Estimates from a network trained on simulations for possibly hypothetical materials (not calculations)

crystal & symmetry & functional & valence spin splitting [meV] \\
\hline
SrBiLiSe$_3$ & Cmcm & ML-r2SCAN + spin-orbit coupling & 0.00 \\
Zr$_{15}$OsO$_{32}$ & P1 & ML-r2SCAN + spin-orbit coupling & 1.41 \\
ScAsS$_4$ & P-1 & ML-r2SCAN + spin-orbit coupling & 0.00 \\
Ta$_2$NbI$_6$Br$_3$O$_3$ & P-3m1 & ML-r2SCAN + spin-orbit coupling & 0.00 \\
HfZn$_2$S$_2$Cl$_{10}$ & P-6m2 & ML-r2SCAN + spin-orbit coupling & 0.12 \\
C$_8$H$_7$F$_3$O$_6$HgS & P-1 & ML-r2SCAN + spin-orbit coupling & 0.00 \\
Cd$_6$GeTe$_8$ & P-42m & ML-r2SCAN + spin-orbit coupling & 0.10 \\
K$_2$CdBiH & P2$_1$/m & ML-r2SCAN + spin-orbit coupling & 0.00 \\
NaTlAg$_2$O$_2$ & P-3m1 & ML-r2SCAN + spin-orbit coupling & 0.00 \\
FrInSnBr$_4$F$_4$ & R3 & ML-r2SCAN + spin-orbit coupling & 8.18 \\
C$_8$H$_8$Br$_2$CdN$_2$Zn$_2$ & P-1 & ML-r2SCAN + spin-orbit coupling & 0.00 \\
MgHf(SO$_4$)$_3$ & R3c & ML-r2SCAN + spin-orbit coupling & 0.08 \\